According to ML-r²SCAN, Ga2Ca3N4 (space group Pnna) (calculated at 300 K) has a lattice thermal conductivity (c) of 3.17 W/(m K). According to ML-r²SCAN+rVV10, SnAuAgSrSe4 (space group C2) (calculated at 300 K) has a lattice thermal conductivity (c) of 0.54 W/(m K). At the ML-r²SCAN+rVV10 level, Bi2Sr3CaO (space group I4mm) (calculated at 300 K) shows a lattice thermal conductivity (c) of 1.51 W/(m K). At the ML-r²SCAN level, Zn3GaFeSe6 (space group R3) (at 300 K) shows a lattice thermal conductivity (c) of 6.7 W/(m K). At the ML-r²SCAN+U level, MgGa2V3O8 (space group P21) (at 300 K) shows a lattice thermal conductivity (c) of 15.5 W/(m K). At the ML-r²SCAN level, Zn3Li5NaSe3S3 (space group P31m) (calculated at 300 K) shows a lattice thermal conductivity (c) of 2.48 W/(m K). At the ML-r²SCAN level, CdAu2F8 (space group P21/c) (at 300 K) shows a lattice thermal conductivity (c) of 1.31 W/(m K). At the ML-r²SCAN+U level, double perovskite MnNiY2O6 (calculated at 300 K) shows a lattice thermal conductivity (c) of 7.7 W/(m K). According to ML-r²SCAN, ZnCa2O3 (space group P-3m1) (calculated at 300 K) has a lattice thermal conductivity (c) of 2.59 W/(m K). According to ML-r²SCAN+rVV10, TiAg4Se4 (space group R3m) (calculated at 300 K) has a lattice thermal conductivity (c) of 0.46 W/(m K). According to ML-r²SCAN+U, FeKO2 (space group R-3m) (calculated at 300 K) has a lattice thermal conductivity (c) of 6.2 W/(m K). At the ML-r²SCAN+rVV10 level, PbTeSe3 (space group Pnma) (calculated at 300 K) shows a lattice thermal conductivity (c) of 0.46 W/(m K). According to ML-r²SCAN+U, GdFeCuGe2O8 (space group P-1) (at 300 K) has a lattice thermal conductivity (c) of 3.8 W/(m K). At the ML-r²SCAN level, TiBa2SO6 (space group I4/mmm) (calculated at 300 K) shows a lattice thermal conductivity (c) of 2.59 W/(m K). According to ML-r²SCAN, Ba13GeO14 (space group C2/c) (calculated at 300 K) has a lattice thermal conductivity (c) of 1.01 W/(m K). At the ML-r²SCAN level, Cu2BaO3 (space group Cmmm) (calculated at 300 K) shows a lattice thermal conductivity (c) of 3.31 W/(m K).